Within ML-r²SCAN+U and HSE06, GaAsO4 (#62) is found to have a high-frequency dielectric constant of 3.26.